- amorphous SiO2/HfO2 with an oxide layer of 75% Na and 25% Dy: ML-DFT-r2SCAN (remark: a learned potential made the glass; this method failed a lab check; the HfO2 is largely crystalline) shift in threshold voltage -1.35 V